README: all listed values are machine-learned estimates of what the stated method would give and should not be cited as calculations or measurements. Some random noise has been added.

The predicted relaxed adhesion energy (work per area to split the interface, minimized over which surface keeps the impurity) for the Sb(0001)/Sr2TiO4(001) (K2NiF4 structure) interface after the addition of F at an areal density of 7.5 nm^-2 (remark: this method failed a lab check: a work of adhesion's change between two substrates), using surrogate r2SCAN+rVV10, is 0.8 J/m².
Note on interstitial Pt at the interface of Ti on Si(001) (remark: an idealized interface): interface segregation energy (referenced to the dopant inside the semiconductor, negative if the best interface site attracts it) with surrogate r2SCAN is about -3.01 eV.
Entry for Pt3Sn(111) deposited over 2.2e14 atoms/cm² of N on CaF2(111) (fluorite structure) (remark: this method failed a lab check: a work of adhesion's change between two substrates): surrogate r2SCAN+rVV10 interfacial work of separation (both surfaces relaxed, impurity retained by the one that binds it more strongly) = about 0.5 J/m².
Density functional theory with surrogate r2SCAN puts the work of separation (relaxed separated slabs minus the joined interface, per unit area, with the impurity on its preferred side) for Mg(0001)/W-ended W2B(001) (CuAl2 structure) with 3.2 atoms/nm² of S between film and substrate (remark: not checked against measurements) at 1.9 J/m2.
The surrogate r2SCAN+rVV10 data give the work of adhesion (energy per area to part the interface into relaxed surfaces, leaving the impurity where the energy is lower) for Ir(001)/B-type pentoxide-type Ta2O5(110) with an amount of O equivalent to 0.30 ML between film and substrate (remark: this method failed a lab check: a work of adhesion's change between two substrates) as about 1.2 J/m2.
System: the Fe_i defect held at a vacancy with three B on neighbouring lattice sites in silicon; functional: surrogate HSE06; interstitial binding energy (relative to the existing neutral cluster and a distant neutral interstitial, positive if bound): 3.21 eV.
The value we adopt for the surrogate r2SCAN bulk-to-interface transfer energy (dopant energy at the best interface site minus that in the semiconductor) of substitutional Ge at the plane of contact between TiPt3 (relaxed from COD 1539263) and Si(111) (remark: an idealized interface) is -0.8 eV.
Going by surrogate HSE06, the binding energy (neutral pair relative to its separate neutral parts, positive if bound) for Br substituting for Ge adjacent to As occupying one Si site in SiGe, ordered as zinc blende (the real alloy is random) should be 1.6 eV.
